Pt3Sn(111)/monolayer Bi2Se3; ML-r2SCAN+rVV10 with HSE06 band edges (remark: this method failed a lab check); Φ_Bn: -0.54 eV
monolayer MoTe2 on Sb(01-12); ML-r2SCAN+rVV10 with HSE06 band edges (remark: this method failed a lab check); Φ_Bn: 0.53 eV
monolayer PtS2 on NbSe2; ML-r2SCAN+rVV10 with HSE06 band edges (remark: this method failed a lab check); Φ_Bn: 1.40 eV
monolayer MoS2 on Rh(111); ML-r2SCAN+rVV10 with HSE06 band edges (remark: this method failed a lab check); Φ_Bn: 0.86 eV